Estimates for ideal, clean interfaces

Q: What does ML-estimated r2SCAN+rVV10 give for P42/mnm MoO2(101) on Fm-3m Rb2Se(111) (remark: this method failed a lab check: work of separation)?
A: The ideal work of separation (W_sep) is 0.52 J/m2.

Q: What does ML-estimated r2SCAN+rVV10 give for ScPt (111) grown on hexagonal BN (0001) (remark: this method failed a lab check: work of separation)?
A: The ideal work of separation (W_sep) is 0.52 J/m2.

Q: What does ML-estimated r2SCAN+rVV10 give for K₃Sb (10-10) grown on BaZrO₃ (110)?
A: The ideal work of separation (W_sep) is 0.34 J/m2.

Task: estimate the ML-estimated r2SCAN+rVV10 result for IrGe₄ (0001) grown on monoclinic MoO₂ (010).
Answer: ideal work of separation (W_sep) 1.19 J/m2

Task: estimate the ML-estimated r2SCAN+rVV10 result for NbIr (100) grown on YOF (0001) (remark: this method failed a lab check: work of separation).
Answer: ideal work of separation (W_sep) 0.86 J/m2

Task: estimate the ML-estimated r2SCAN+rVV10 result for ScPtSb (100) grown on hexagonal MoS₂ (0001).
Answer: ideal work of separation (W_sep) 0.58 J/m2

Q: What does ML-estimated r2SCAN+rVV10 give for Ta₂GaC (0001) grown on CuBSe₂ (101) (remark: this method failed a lab check: work of separation)?
A: The ideal work of separation (W_sep) is 2.82 J/m2.

Task: estimate the ML-estimated r2SCAN+rVV10 result for Ag₂SO₄ (011) grown on MgO₂H₂ (0001).
Answer: ideal work of separation (W_sep) 0.57 J/m2

Task: estimate the ML-estimated r2SCAN+rVV10 result for HfMo₂ (100) grown on VRh₃ (100).
Answer: ideal work of separation (W_sep) 5.37 J/m2

Task: estimate the ML-estimated r2SCAN+rVV10 result for K₂PdCl₆ (111) grown on Sr₃GaN₃ (0001).
Answer: ideal work of separation (W_sep) 0.94 J/m2

Q: What does ML-estimated r2SCAN+rVV10 give for Dy (0001) grown on ZrSi (001)?
A: The ideal work of separation (W_sep) is 2.77 J/m2.

Q: What does ML-estimated r2SCAN+rVV10 give for the ZnAl₂O₄ (001) (spinel type)/CuPd (110) interface (remark: this method failed a lab check: a work of adhesion's change between two substrates)?
A: The separation work is 1.32 J/m2.

Task: estimate the ML-estimated r2SCAN+rVV10 result for Tb₂O₂Te (103) grown on BaCu₄S₃ (011).
Answer: ideal work of separation (W_sep) 1.04 J/m2

Task: estimate the ML-estimated r2SCAN+rVV10 result for Pm-3m HfRu(110) on Pm-3m YZn(110).
Answer: ideal work of separation (W_sep) 3.06 J/m2

Task: estimate the ML-estimated r2SCAN+rVV10 result for Fd-3m LaRh2(111) on Pm-3m MgAg(111).
Answer: ideal work of separation (W_sep) 2.43 J/m2

Task: estimate the ML-estimated r2SCAN+rVV10 result for Im-3m Nb(100) on P63/mmc WSe2(0001) (remark: this method failed a lab check: work of separation).
Answer: ideal work of separation (W_sep) 1.34 J/m2